Learned estimates of DFT results for possibly hypothetical materials (not first-principles results).

ML-r2SCAN run on Pd₂Au₃Sr (space group Cmcm, orthorhombic) finished: shear modulus = 32.2 GPa
ML-r2SCAN run on Ba₉Cu₁₈Si₆Ni₁₄ (space group R3m, rhombohedral) finished: predicted band gap = 0.00 eV
ML-r2SCAN run on (Lu,Sm)Ox-inserted amorphous SiO₂/HfO₂ (inserted cations: 75% Lu, 25% Sm) (remark: a learned potential made the glass; this method failed a lab check; the HfO2 is largely crystalline) finished: threshold voltage shift ΔVth = -0.300 V
ML-r2SCAN run on Zr₃Mg₂O₈ (space group P6₃mc, hexagonal) finished: high-frequency dielectric constant = 3.85
ML-PBEsol run on GaBe₃N (space group R3̄m, rhombohedral) finished: formation energy from the elements = -0.43 eV/atom
ML-r²SCAN+rVV10 run on 1L ZrSe₂ supported on W(110) finished: unrelaxed W_sep = 1.82 J m⁻²
ML-r²SCAN+rVV10 with HSE06 band edges run on SnF₄(001) [I4/mmm] grown on Cu₂ZnSnS₄(001) [I4̄] finished: Ev(film) - Ev(substrate) = -4.78 eV
ML-r²SCAN+rVV10 run on amorphous Al₂₆Hf₁₁.₇O₆₂.₃ (remark: a learned potential made the glass) finished: Young's modulus of elasticity = 157 GPa
ML-r2SCAN run on BeCo₂V (space group Fm3̄m, cubic) finished: plasma frequency ωp = 3.81 eV
an ML model of a learned potential run on amorphous Si₁₉.₇Sc₁₁.₃Ti₄.₂O₆₄.₈ finished: ρ_mass = 2.76 g/cm^3
ML-r2SCAN run on amorphous Si₁₉.₇Mg₁₄.₃Sc₇O₄₉N₁₀ (remark: a learned potential made the glass) finished: predicted Eg including tail states = 3.45 eV
ML-r²SCAN+rVV10 run on P63/mmc Ti3Al(0001) on I4/mmm NbGa3(101) (remark: this method failed a lab check) finished: ideal work of separation = 3.82 J m⁻²